Surrogate-model predictions for possibly hypothetical materials (not first-principles results)

Compound, Method, Remark, Zero-frequency dielectric constant
a-GeAsSe (atomic ratio Ge:As:Se = 40:37:23), ML-r2SCAN, a learned potential made the glass, 19.4
amorphous Al34Zr34Mo20Ge12 oxide, ML-r2SCAN, a learned potential made the glass, 13.9
"a-Y–Al–Hf–Ta–O (13.3 at.% Y, 12.6 at.% Al, 7 at.% Hf, 4.1 at.% Ta and 63 at.% O)", ML-r2SCAN, a learned potential made the glass, 16.0
"a-Hf–Zr–La–O–N (17.7 at.% Hf, 13.9 at.% Zr, 6.9 at.% La, 36.8 at.% O and 24.6 at.% N)", ML-r2SCAN, a learned potential made the glass, 25.8
amorphous Mo61Co20Zr19 oxide, ML-r2SCAN, a learned potential made the glass, 13.4
"a-Al–Hf–O–N (36.2 at.% Al, 9.6 at.% Hf, 15.2 at.% O and 39 at.% N)", ML-r2SCAN, a learned potential made the glass, 13.0
"a-In–Bi–O (34.4 at.% In, 5.6 at.% Bi and 60 at.% O)", ML-r2SCAN, a learned potential made the glass, 18.0
a-MgAgTeS (atomic ratio Mg:Ag:Te:S = 19:5:51:25), ML-r2SCAN, a learned potential made the glass, 24.9
amorphous Co89Ge11 oxide, ML-r2SCAN, a learned potential made the glass, 12.7
"a-Hf–Al–O–N (35.6 at.% Hf, 1.5 at.% Al, 42.2 at.% O and 20.8 at.% N)", ML-r2SCAN, a learned potential made the glass, 22.9
"a-Si–Hf–O–N (18 at.% Si, 17.3 at.% Hf, 52.3 at.% O and 12.3 at.% N)", ML-r2SCAN, a learned potential made the glass, 11.0
a-GeSbSeS (atomic ratio Ge:Sb:Se:S = 10:46:5:39), ML-r2SCAN, a learned potential made the glass, 22.8
amorphous Zr78Fe16Li6 oxide, ML-r2SCAN, a learned potential made the glass, 22.4
"a-B–Si–Zr–O (17.4 at.% B, 12 at.% Si, 6.9 at.% Zr and 63.8 at.% O)", ML-r2SCAN, a learned potential made the glass, 5.79
amorphous Si69Co17Na14 oxide, ML-r2SCAN, a learned potential made the glass, 5.30
a-GeSbTeSe (atomic ratio Ge:Sb:Te:Se = 38:11:27:24), ML-r2SCAN, a learned potential made the glass, 28.7
"a-Sc–Zr–Hf–O (19.8 at.% Sc, 13.9 at.% Zr, 2.9 at.% Hf and 63.4 at.% O)", ML-r2SCAN, a learned potential made the glass, 22.2
amorphous Si58Te31Nb11 oxide, ML-r2SCAN, a learned potential made the glass, 8.7
amorphous Sb38Ag8S54, ML-r2SCAN, a learned potential made the glass, 20.1
"a-Te–B–O (30.5 at.% Te, 3.4 at.% B and 66.1 at.% O)", ML-r2SCAN, a learned potential made the glass, 22.4
"a-CoAlN (atomic ratio Co:Al:N = 28:22:50, mass density 2.261 g cm⁻³)", ML-r2SCAN, a learned potential made the glass, 12.8
amorphous Ge54Si26Mg20 oxide, ML-r2SCAN, a learned potential made the glass, 6.58
amorphous Si48Sr29Ni23 oxide, ML-r2SCAN, a learned potential made the glass, 8.4
amorphous P51Ca49 oxynitride with 30% N, ML-r2SCAN, a learned potential made the glass, 9.9